Output of a DFT surrogate for real and hypothetical materials.

Calculations on Ti2Ni16GeW (R3) with ML-r²SCAN yield a reflectance (633 nm) of 65 %.
Calculations on V2Pd5Pt4 (P2/m) with ML-r²SCAN yield a reflectance (633 nm) of 69 %.